Machine-learning estimates, not calculations

Task: estimate the estimated r2SCAN+rVV10 result for the orthorhombic Sr2PdO3(001)/rhombohedral InF3(10-14) interface.
Answer: interfacial work of separation 1.33 J/m^2

Task: estimate the estimated r2SCAN+rVV10 result for P4132 Mo3Al2C(110) on F-43m GaP(110) (remark: this method failed a lab check: work of separation).
Answer: interfacial work of separation 2.23 J/m^2